These calculated values have been blurred a little, so none is exact.

Density functional theory with approximate DFT-HSE06 puts the association energy (positive = bound) for neutral defects for Si-site P next to Hf-site Ti in tetragonal hafnium silicate (#141) at 3.6 eV.
The entry for WB on c-BN(001) (remark: this method failed its lab check) records the approximate r2SCAN with HSE06 band edges E<sub>c</sub> − E<sub>F</sub> at the interface as 2.97 eV.
For reference, the approximate DFT-HSE06 association energy (positive = bound) for neutral defects for Be on Al's site next to C on As's site in zinc-blende AlAs (F-43m) (remark: Be_Al–C_As(0) may not be converged) is -0.2 eV.
The approximate DFT-r2SCAN result for the site energy w.r.t. the main interface site (substituting for Sb, 1st GaSb atomic layer) of the P-on-Sb substitutional defect at the interface of InAs on (001)-oriented GaSb (1.33×10¹⁴ per cm²) is about 0.0 eV.
The entry for Si on N's site next to Ti on Si's site in β-Si3N4 (P63/m) (remark: some electrons of Si_N–Ti_Si(-3) may be the host's own; some electrons of Si_N–Ti_Si(-4) may be the host's own; Si_N–Ti_Si(-4) may not be converged) records the approximate PBE0 ε(3-/4-) − E<sub>v</sub> as 6.05 eV.
Our approximate DFT-r2SCAN estimate of the work of separation W<sub>sep</sub> without relaxation for amorphous Al<sub>2</sub>O<sub>3</sub> with a Pd<sub>3</sub>Hf overlayer (remark: a learned potential made the glass) is about 1.4 J m⁻².
Modelling O-site F next to Hf-site Si in ferroelectric orthorhombic hafnium oxide (remark: some electrons of F_O–Si_Hf(-2) may be the host's own) with approximate DFT-r2SCAN, one finds that the ε(-/2-) − E<sub>v</sub> is about 3.92 eV.
The table lists the approximate DFT-r2SCAN solute energy difference (germanium interior minus silicon interior) for Tl in place of Ge or Si at the interface of Ge on Si(111) (1.95×10¹⁴ per cm²) as -0.42 eV.
With approximate DFT-r2SCAN, the association energy (positive = bound) for Si<sub>In</sub><sup>+</sup> + Vac<sub>In</sub><sup>-</sup> ⇌ (Si<sub>In</sub>-Vac<sub>In</sub>)<sup>0</sup> for In-site Si next to an In vacancy defect in CuAu-I ordered In<sub>0.5</sub>Ga<sub>0.5</sub>As (an ordered alloy) (remark: v_In can rearrange into a lower defect) is 0.35 eV.
Estimated ΔE<sub>seg</sub> per defect for a Σ5(310) Mo GB with O_i at site 1 (approximate DFT-r2SCAN): -1.88 eV.
The E<sub>m</sub> (3D, upper bound) for Si migration by the interstitial mechanism in HfO2 (Pca21, polar orthorhombic, charge 0), according to approximate DFT-r2SCAN, is about 1.7 eV.
If approximate DFT-r2SCAN is used for Sn in place of Al or In at the interface of In0.5Al0.5As on InP(001) (1.43×10¹⁴ per cm²), the resulting E<sub>seg</sub> (relative to bulk In<sub>0.5</sub>Al<sub>0.5</sub>As) is 0.04 eV.
